Machine-learning estimates, not calculations

When tungsten (111) [Im-3m] deposited on arsenic (0001) [R-3m] is calculated with ML-predicted r2SCAN+rVV10, the W_sep is 2.82 J/m2.
We ran ML-predicted r2SCAN+rVV10 on P63/mmc Ti(10-11) on Fm-3m TbAs(100) and found that its W_sep is 2.59 J/m2.